In place of calculations or measurements, all entries below give a machine-learned model's estimate of what the named method would yield. Some random noise has been added.

If you need the segregation energy per atom (most stable interface position minus a position inside the semiconductor) for one Ag atom in an interstitial position placed at the Nb3Rh-on-SiGe(110) interface (remark: an idealized interface), surrogate r2SCAN gives -2.68 eV.
At the surrogate r2SCAN level, the interfacial segregation energy (energy at the preferred interface site, taking the semiconductor interior as zero) for an extra Fe atom between lattice sites at the interface of Si(001) with an overlayer of Lu (remark: an idealized interface) is about -2.16 eV.
Estimated interfacial dopant segregation energy for Zn on the Si sublattice placed at the NiGe-on-Si(001) interface (remark: an idealized interface) (surrogate r2SCAN): -1.45 eV.
Question: For substitutional Se at the boundary between Si(001) and a film of amorphous Zr0.7La0.3O1.85 (remark: an idealized interface; a learned potential made the glass), what is the interface segregation energy in surrogate r2SCAN? Answer: about -1.2 eV.
Based on surrogate r2SCAN, the interface segregation energy for Bi on a host lattice site sitting between the PdGa5 film and the Si(110) surface (remark: an idealized interface) is estimated at -1.5 eV.
In the surrogate r2SCAN description of one Mn atom in an interstitial position at the interface of RuO2 (rutile type) on Si(110) (remark: an idealized interface), the segregation energy (minimum dopant energy over interface sites minus its energy within the semiconductor) is -0.1 eV.
For a system consisting of a single Se atom replacing Si sitting between the Zn film and the Si(110) surface (remark: an idealized interface), the surrogate r2SCAN interfacial dopant segregation energy is -2.3 eV.
For the Ta_i defect at the plane of contact between W and Ge(111) (remark: an idealized interface), the dopant segregation energy at the surrogate r2SCAN level of theory is -3.98 eV.
